Predictions of a model fitted to DFT:

When interstitial H in BaHfSi3O9 in P-6c2 (in the growth that favours it most) is calculated with ML-r2SCAN with HSE06 band edges (remark: further charges may be stable), the formation energy with Fermi level at valence band top (charge +1) is -1.94 eV. When a F atom occupying a Se lattice site ($\mathrm{F_{Se}}$) in arsenic triselenide (As$_2$Se$_3$) in C2/m (Δμ at the growth limit of lowest defect ΔH$_f$) is calculated with ML-r2SCAN+rVV10 with HSE06 band edges (remark: further charges may be stable), the formation energy with Fermi level at valence band top (charge +1) is 0.22 eV. We ran ML-r2SCAN with HSE06 band edges on an O atom occupying an As lattice site ($\mathrm{O_{As}}$) in S$_2$Ge$_2$AsP$_3$ in C2 (Δμ at the growth limit of lowest defect ΔH$_f$) (remark: further charges may be stable) and found that its formation energy with Fermi level at valence band top (charge +1) is 1.71 eV. When a Cr atom occupying a Cu lattice site ($\mathrm{Cr_{Cu}}$) in cuprous oxide (Cu$_2$O) in Pn$\bar{3}$m (Δμ at the growth limit of lowest defect ΔH$_f$) is calculated with ML-r2SCAN with HSE06 band edges (remark: further charges may be stable), the formation energy with Fermi level at valence band top (charge +1) is 2.27 eV. We ran ML-r2SCAN+rVV10 with HSE06 band edges on a Br atom occupying a Te lattice site ($\mathrm{Br_{Te}}$) in Mg$_3$CdTe$_4$ in P$\bar{4}$3m (Δμ at the growth limit of lowest defect ΔH$_f$) (remark: further charges may be stable) and found that its formation energy with Fermi level at valence band top (charge +1) is -0.85 eV. We ran ML-r2SCAN with HSE06 band edges on antisite Se on the Zn sublattice ($\mathrm{Se_{Zn}}$) in zinc aluminum selenide (ZnAl$_2$Se$_4$) in I$\bar{4}$ (Δμ at the growth limit of lowest defect ΔH$_f$) (remark: further charges may be stable) and found that its formation energy with Fermi level at valence band top (charge +1) is 0.59 eV. When a Cl atom occupying a S lattice site ($\mathrm{Cl_{S}}$) in ScHS in I4$_1$md (Δμ at the growth limit of lowest defect ΔH$_f$) is calculated with ML-r2SCAN with HSE06 band edges (remark: further charges may be stable), the formation energy with Fermi level at valence band top (charge +1) is -0.99 eV. We ran ML-r2SCAN+rVV10 with HSE06 band edges on a Br atom occupying a Se lattice site ($\mathrm{Br_{Se}}$) in Ba$_5$Se$_4$S in Immm (Δμ at the growth limit of lowest defect ΔH$_f$) (remark: further charges may be stable) and found that its formation energy with Fermi level at valence band top (charge +1) is -2.77 eV. When interstitial H in SrBi2O4 in C2/m (in the growth that favours it most) is calculated with ML-r2SCAN+rVV10 with HSE06 band edges (remark: further charges may be stable), the formation energy with Fermi level at valence band top (charge +1) is -1.75 eV. When a Tm atom occupying a W lattice site ($\mathrm{Tm_{W}}$) in triclinic La$_2$W$_2$O$_9$ (Δμ at the growth limit of lowest defect ΔH$_f$) is calculated with ML-r2SCAN with HSE06 band edges (remark: further charges may be stable), the formation energy with Fermi level at valence band top (charge +1) is 3.02 eV. We ran ML-r2SCAN with HSE06 band edges on a Dy atom occupying a Cd lattice site ($\mathrm{Dy_{Cd}}$) in CdZnS$_2$ in Pmc2$_1$ (Δμ at the growth limit of lowest defect ΔH$_f$) (remark: further charges may be stable) and found that its formation energy with Fermi level at valence band top (charge +1) is -0.77 eV. We ran ML-r2SCAN+rVV10 with HSE06 band edges on interstitial H in Ge2P2S6 in Pc (in the growth that favours it most) (remark: further charges may be stable) and found that its formation energy with Fermi level at valence band top (charge +1) is 0.05 eV. When an Y atom occupying a La lattice site ($\mathrm{Y_{La}}$) in CsLa(CO$_3$)$_2$ in C2/c (Δμ at the growth limit of lowest defect ΔH$_f$) is calculated with ML-r2SCAN with HSE06 band edges (remark: further charges may be stable), the formation energy with Fermi level at valence band top (charge +1) is -0.84 eV. We ran ML-r2SCAN with HSE06 band edges on a Cl atom occupying an O lattice site ($\mathrm{Cl_{O}}$) in Sr$_9$Cu$_2$Zn$_4$O$_{14}$ in C2/m (Δμ at the growth limit of lowest defect ΔH$_f$) (remark: further charges may be stable) and found that its formation energy with Fermi level at valence band top (charge +1) is -0.34 eV. When a F atom occupying an O lattice site ($\mathrm{F_{O}}$) in calcium oxalate (CaC$_2$O$_4$) in Pmna (Δμ at the growth limit of lowest defect ΔH$_f$) is calculated with ML-r2SCAN with HSE06 band edges (remark: further charges may be stable), the formation energy with Fermi level at valence band top (charge +1) is -0.57 eV. We ran ML-r2SCAN with HSE06 band edges on interstitial H in Na2S in Fm-3m (in the growth that favours it most) (remark: further charges may be stable) and found that its formation energy with Fermi level at valence band top (charge +1) is -0.17 eV. When As on F's site in Pr5Si2O8(SeO3)3F in P-1 (in the growth that favours it most) is calculated with ML-r2SCAN with HSE06 band edges (remark: further charges may be stable), the formation energy with Fermi level at valence band top (charge +1) is 2.32 eV. We ran ML-r2SCAN with HSE06 band edges on F on O's site in K2UO4 in I4/mmm (in the growth that favours it most) (remark: further charges may be stable) and found that its formation energy with Fermi level at valence band top (charge +1) is -1.92 eV. When a Nb atom occupying a Mo lattice site ($\mathrm{Nb_{Mo}}$) in molybdenum ditelluride (MoTe$_2$) in R3m (Δμ at the growth limit of lowest defect ΔH$_f$) is calculated with ML-r2SCAN+rVV10 with HSE06 band edges (remark: further charges may be stable), the formation energy with Fermi level at valence band top (charge +1) is 0.63 eV. We ran ML-r2SCAN+rVV10 with HSE06 band edges on a Hf atom occupying a Zn lattice site ($\mathrm{Hf_{Zn}}$) in Cd$_3$ZnTe$_4$ in P$\bar{4}$3m (Δμ at the growth limit of lowest defect ΔH$_f$) (remark: further charges may be stable) and found that its formation energy with Fermi level at valence band top (charge +1) is 0.55 eV. When a Zr atom occupying an In lattice site ($\mathrm{Zr_{In}}$) in Ba$_2$ZnInGa$_2$P$_3$O$_3$ in R$\bar{3}$m (Δμ at the growth limit of lowest defect ΔH$_f$) is calculated with ML-r2SCAN with HSE06 band edges (remark: further charges may be stable), the formation energy with Fermi level at valence band top (charge +1) is 0.05 eV. We ran ML-r2SCAN with HSE06 band edges on an Au atom occupying a Mg lattice site ($\mathrm{Au_{Mg}}$) in magnesium diselenite (MgSe$_2$O$_5$) in Pbcn (Δμ at the growth limit of lowest defect ΔH$_f$) (remark: further charges may be stable) and found that its formation energy with Fermi level at valence band top (charge +1) is 0.15 eV. We ran ML-r2SCAN+rVV10 with HSE06 band edges on a vacancy on the S sublattice ($\mathrm{V_{S}}$) in MgCdZn$_2$S$_4$ in I$\bar{4}$2m (Δμ at the growth limit of lowest defect ΔH$_f$) (remark: further charges may be stable) and found that its formation energy with Fermi level at valence band top (charge +1) is 0.78 eV. We ran ML-r2SCAN with HSE06 band edges on a vanadium atom occupying a Cu lattice site in copper germanium sulfide (Cu$_2$GeS$_3$) in Fdd2 (Δμ at the growth limit of lowest defect ΔH$_f$) (remark: further charges may be stable) and found that its formation energy with Fermi level at valence band top (charge +1) is 1.13 eV. We ran ML-r2SCAN with HSE06 band edges on Li vacancy in LiTaF6 in R-3 (in the growth that favours it most) (remark: further charges may be stable) and found that its formation energy with Fermi level at valence band top (charge +1) is 1.42 eV. We ran ML-r2SCAN with HSE06 band edges on H in an interstitial position ($\mathrm{H_{i}}$) in Mg$_5$(BO$_3$)$_3$F in Pnma (Δμ at the growth limit of lowest defect ΔH$_f$) (remark: further charges may be stable) and found that its formation energy with Fermi level at valence band top (charge +1) is -1.79 eV. We ran ML-r2SCAN with HSE06 band edges on an Y atom occupying a Ca lattice site ($\mathrm{Y_{Ca}}$) in CaTiTeO$_6$ in P312 (Δμ at the growth limit of lowest defect ΔH$_f$) (remark: further charges may be stable) and found that its formation energy with Fermi level at valence band top (charge +1) is -2.64 eV. We ran ML-r2SCAN with HSE06 band edges on a Mo atom occupying an As lattice site ($\mathrm{Mo_{As}}$) in CaMg(AsO$_4$)F in C2/c (Δμ at the growth limit of lowest defect ΔH$_f$) (remark: further charges may be stable) and found that its formation energy with Fermi level at valence band top (charge +1) is -3.38 eV. When B on Se's site in Mg4Se3S in Pmn21 (in the growth that favours it most) is calculated with ML-r2SCAN+rVV10 with HSE06 band edges (remark: further charges may be stable), the formation energy with Fermi level at valence band top (charge +1) is 2.23 eV. We ran ML-r2SCAN+rVV10 with HSE06 band edges on antisite S on the Cd sublattice ($\mathrm{S_{Cd}}$) in Cd$_2$ZnS$_3$ in Cc (Δμ at the growth limit of lowest defect ΔH$_f$) (remark: further charges may be stable) and found that its formation energy with Fermi level at valence band top (charge +1) is 1.43 eV. We ran ML-r2SCAN+rVV10 with HSE06 band edges on a C atom occupying an As lattice site ($\mathrm{C_{As}}$) in SrAs in P$\bar{6}$2m (Δμ at the growth limit of lowest defect ΔH$_f$) (remark: further charges may be stable) and found that its formation energy with Fermi level at valence band top (charge +1) is 3.23 eV.